Rough figures, taken from calculations and perturbed at random.

Checked the approximate HSE06 pair binding energy (Fermi level at the host's own trapped hole's level, isolated defects minus complex) for Y on Hf's site next to interstitial H in HfZrO4 (Pc, an ordered alloy) (remark: the host may rearrange around Y_Hf(+1)) and got about -0.1 eV.
With the approximate PBE0 functional, the pair binding energy ((C_O-Mg_Al) (q = +3) from C_O (q = +4) + Mg_Al (q = -1), isolated defects minus complex) for a C–Mg defect pair (C_O–Mg_Al) in corundum (Al2O3) (remark: the host may rearrange around C_O–Mg_Al(+3); C_O(+4) may not be converged) works out to 2.08 eV.
Note on a B–B defect pair (B_Ga–B_Ga) in wurtzite GaN: pair binding energy ((B_Ga-B_Ga) (q = 0) from B_Ga (q = 0) + B_Ga (q = 0), isolated defects minus complex) with approximate HSE06 is -0.15 eV.
Approximate r²SCAN | a C–vacancy defect pair (C_O–V_O) in bixbyite In2O3 (remark: the host may rearrange around C_O–v_O(+4)) | pair binding energy ((C_O-V_O) (q = +4) from C_O (q = +2) + V_O (q = +2), isolated defects minus complex) | about -0.35 eV
The approximate r²SCAN value of the pair binding energy ((V_As-V_B) (q = +1) from V_As (q = +1) + V_B (q = 0), isolated defects minus complex) for an arsenic–boron divacancy (V_As–V_B) in cubic BAs (F-43m, no. 216) (remark: v_As–v_B can rearrange into a lower defect; v_As(+1) can rearrange into a lower defect) is 1.79 eV.
Within approximate HSE06, the pair binding energy (E_F at the CBM, isolated defects minus complex) for Be on Ga's site next to Si on Ga's site in beta-Ga2O3 (C2/m) comes to 0.33 eV.
